Machine-learning estimates, not calculations

TaB2(10-11)/SrCaSi(001) interface; ML-predicted r2SCAN+rVV10 (remark: this method failed a lab check: work of separation); work of separation 1.8 J/m²
hexagonal NbN(10-11)/LaRu2(100) interface; ML-predicted r2SCAN+rVV10; work of separation 3.5 J/m²
ZnIn2Te4(100)/Na3OCl(100) interface; ML-predicted r2SCAN+rVV10; work of separation 0.4 J/m²
V2B3(010)/La2O2Se(0001) interface; ML-predicted r2SCAN+rVV10 (remark: this method failed a lab check: work of separation); work of separation 1.8 J/m²
K2Se(110)/GeSe(001) interface; ML-predicted r2SCAN+rVV10; work of separation 0.5 J/m²
TiTc(100)/Ir2P(100) interface; ML-predicted r2SCAN+rVV10; work of separation 5.4 J/m²
P-62m Pd2Si(10-10) on Ama2 Sr2SnS4(010); ML-predicted r2SCAN+rVV10 (remark: this method failed a lab check: work of separation); work of separation 0.8 J/m²
PtO2(010)/cubic ZrO2(110) interface; ML-predicted r2SCAN+rVV10; work of separation 1 J/m²
I222 Ag2BaSnSe4(010) on P63/mmc Na3P(0001); ML-predicted r2SCAN+rVV10; work of separation 0.4 J/m²
Mg(0001)/Ga2Te5(101) interface; ML-predicted r2SCAN+rVV10 (remark: this method failed a lab check: work of separation); work of separation 0.9 J/m²
Li(110)/Mn3Ga(001) interface; ML-predicted r2SCAN+rVV10; work of separation 1.9 J/m²
LaTe(100)/TiO2(100) [P42/mnm] interface; ML-predicted r2SCAN+rVV10 (remark: this method failed a lab check: work of separation); work of separation 1.6 J/m²